Neural-network predictions for real and hypothetical materials

Calculations on R-3 CaPtF6 (01-12) with a P3_121 GeO2 (10-10) overlayer with ML-r2SCAN+rVV10 with HSE06 band edges yield a conduction band step from CaPtF6 to GeO2 of 0.35 eV.
Calculations on P6_3/mmc YCuO2 (10-10) with a P4_2/mnm GeO2 (100) overlayer with ML-r2SCAN+rVV10 with HSE06 band edges yield a conduction band step from YCuO2 to GeO2 of -2.52 eV.
Calculations on R-3c LaAlO3 (01-12) with a Fm-3m NaBr (100) overlayer with ML-r2SCAN+rVV10 with HSE06 band edges yield a conduction band step from LaAlO3 to NaBr of -0.35 eV.
Calculations on Ima2 Ca2Al2O5 (010) with a Pnma SrGd2O4 (100) overlayer with ML-r2SCAN+rVV10 with HSE06 band edges (remark: 4f levels left out) yield a conduction band step from Ca2Al2O5 to SrGd2O4 of 0.10 eV.
With ML-r2SCAN+rVV10 with HSE06 band edges, we obtain for I4/mcm TlInTe2(110) on P-3m1 SnSe2(0001) a conduction band step from SnSe2 to TlInTe2 of 0.69 eV.
Calculations on P3_121 Te (10-10) with a P2_13 RuSi (110) overlayer with ML-r2SCAN+rVV10 with HSE06 band edges yield a conduction band step from Te to RuSi of 0.16 eV.
With ML-r2SCAN+rVV10 with HSE06 band edges, we obtain for P6_3/mmc WS2 (0001) with a Fd-3m Gd2Sn2O7 (110) overlayer (remark: 4f levels left out) a conduction band step from WS2 to Gd2Sn2O7 of 1.76 eV.
With ML-r2SCAN+rVV10 with HSE06 band edges, we obtain for P63/mmc AgCoO2(0001) on P63/mmc InGaO3(10-10), fit 3 a conduction band step from InGaO3 to AgCoO2 of 1.18 eV.